thallium(0001) on SnO2-ended barium stannate (001) (cubic perovskite type) by ML-r²SCAN+rVV10 with HSE06 band edges => n-type barrier height -0.1 eV